Please note that all values here are machine-learned estimates of the indicated method's results, not actual calculations or measurements. Some random noise has been added.

What does ML-HSE06 give for the Eb (neutral pair from neutral constituents, positive if bound) of Pd on Ge's site next to Sr on Ge's site in zinc-blende SiGe (F-43m, an ordered alloy)? 1.0 eV.
We consider a Pt interstitial defect complexed with a vanadium interstitial defect in quartz-type GeO₂, for which the ML-HSE06 binding energy (positive if they attract) (between neutral defects) is 2.4 eV.
For an interstitial Hf atom at the plane of contact between GdSi2 and Si(001) (remark: an idealized interface), the interfacial dopant segregation energy at the ML-r2SCAN level of theory is -3.47 eV.
Turning to a pair made of a substitutional F impurity at the Si site and a substitutional Co impurity at the Si site in zinc blende Si$_{0.5}$Ge$_{0.5}$ (F-43m, alloy in an ordered configuration), the ML-HSE06 E$_{bind}$ (neutral pair from neutral constituents, energy cost of separating the pair) amounts to 1.2 eV.
The ML-r2SCAN value of the separation energy per unit area (after relaxation, impurity kept on the side that minimizes the energy) for rutile-type TiO2(110) covered first with S at 0.21 monolayer coverage and then with Cu(111) (remark: not checked against measurements) is 0.2 J m-2.
For Cr on Ge's site next to Y on Si's site in zinc-blende SiGe (F-43m, an ordered alloy), the binding energy Eb for neutral defects (positive = bound) expected from ML-HSE06 is 1.86 eV.
Here the interfacial work of separation (both surfaces relaxed, impurity retained by the one that binds it more strongly) for Al3Sc(111) on C49-type TiSi2(010) with an amount of N equivalent to 0.44 ML where the two meet (remark: not checked against measurements) is given by ML-r2SCAN as 1.63 J m-2.
The ML-HSE06 number for the attachment energy (one extra neutral interstitial joining a neutral cluster, positive if bound) of the complex formed when one Zn atom in an interstitial position joins a cluster of four S substituted next to a vacancy in diamond cubic Si is 1.1 eV.
Q: What is the ML-r2SCAN+rVV10 relaxed film-substrate work of separation for the RuAl(110)-on-SrHfO3(001) interface carrying 7.4 atoms of Cl per square nanometre (remark: this method failed a lab check: a work of adhesion's change between two substrates)? A: 0.8 J m-2.
For a H-for-N substitution neighboring an O-for-N substitution in wurtzite GaN, the binding energy (positive if they attract) (between neutral defects) expected from ML-HSE06 is 2.1 eV.
